Machine-learning estimates, not calculations

## LaPd₃(111) [Pm3̄m]/manganese bismuth (101̄0) [P6₃/mmc] junction
ML-predicted r2SCAN+rVV10 results
work of separation: 1.69 J/m²

## P6/mmm YB2(10-11) on Pm-3m TbHg(111)
ML-predicted r2SCAN+rVV10 results
work of separation: 2.36 J/m²

## magnesium(101̄0) [P6₃/mmc]/titanium monoboride (001) [Pnma] junction
ML-predicted r2SCAN+rVV10 results
work of separation: 2.76 J/m²

## dinickel silicide (001) [Pnma]/YAg(110) [Pm3̄m] junction
ML-predicted r2SCAN+rVV10 results
work of separation: 3.91 J/m²

## hafnium(0001) [P6₃/mmc]/calcium selenide (100) [Fm3̄m] junction
ML-predicted r2SCAN+rVV10 results
remark: this method failed a lab check: work of separation
work of separation: 1.12 J/m²

## wolframite-type magnesium tungstate (010)–yttrium(0001) interface
ML-predicted r2SCAN+rVV10 results
remark: this method failed a lab check: a work of adhesion's change between two substrates
work of separation: 2.32 J/m²

## P213 PtAl(110) on Pm-3m YB6(110)
ML-predicted r2SCAN+rVV10 results
work of separation: 3.15 J/m²

## LaCd(110) [Pm3̄m]/iron platinum (001) [P4/mmm] junction
ML-predicted r2SCAN+rVV10 results
work of separation: 3.21 J/m²